monolayer ZrNCl contacted by Cu(100) / ML-r2SCAN+rVV10 / ideal work of separation (unrelaxed) 0.4 J/m2
monolayer GaSe contacted by Pt3Sn(111) / ML-r2SCAN+rVV10 / ideal work of separation (unrelaxed) 0.6 J/m2
monolayer SnO contacted by VTe2 / ML-r2SCAN+rVV10 / ideal work of separation (unrelaxed) 0.2 J/m2
monolayer SnSe2 on Pb(111) / ML-r2SCAN+rVV10 / ideal work of separation (unrelaxed) 0.6 J/m2